A machine-learned model estimated all of the following values to approximate the stated functional; they are not calculations or measurements. Some random noise has been added.

With the surrogate r²SCAN functional, the bulk-to-interface segregation energy for Li at an interstitial site at the plane of contact between YNi and Si (100) (remark: an idealized interface) works out to about -0.3 eV.
Applied to the Ti interstitial at the interface between TaYO4 and Si (100) (remark: an idealized interface; a learned potential made the glass), surrogate r²SCAN gives the interface segregation energy as about -0.6 eV.
This section concerns the Mn interstitial located at the Si (100)/HfMo2 boundary (remark: an idealized interface), whose segregation energy (minimum dopant energy over interface sites minus its energy within the semiconductor) in surrogate r²SCAN is -2.2 eV.
As for the V/Si (110) interface with C at a site normally held by Si (remark: an idealized interface), the interfacial segregation energy with surrogate r²SCAN comes out at -2.0 eV.
The surrogate r²SCAN value of the energy of segregation (dopant at the optimal interface site minus dopant in the semiconductor) for the MnSi/SiGe (100) heterointerface hosting Bi substituting for Si (remark: an idealized interface) is -0.6 eV.
Here the interface segregation energy for Mg at a site normally held by Si sitting between the Y2In film and the Si (111) surface (remark: an idealized interface) is given by surrogate r²SCAN as -3.30 eV.
Within surrogate r²SCAN, the interfacial dopant segregation energy for Mg on SiGe (110) with Mo at an interstitial site at the interface (remark: an idealized interface) comes to about -1.26 eV.
The surrogate r²SCAN prediction for the best-site segregation energy (interface minus semiconductor interior) of Te occupying one Si site at the Si (100) face beneath a layer of Re2P (remark: an idealized interface) is -1.9 eV.
Within the surrogate r²SCAN approximation, the dopant segregation energy (best interface site relative to the semiconductor interior, negative if the interface is preferred) for K on SiGe (110) with an interstitial Co atom at the interface (remark: an idealized interface) takes the value -1.12 eV.
For substitutional C on the Si site placed at the Tl-on-Si (100) interface (remark: an idealized interface), the segregation energy expected from surrogate r²SCAN is -0.2 eV.
Our surrogate r²SCAN estimate of the dopant segregation energy for In substituting for Si at the interface of Si (100) with an overlayer of HfSn (relaxed from COD 2310242) (remark: an idealized interface) is -1.3 eV.
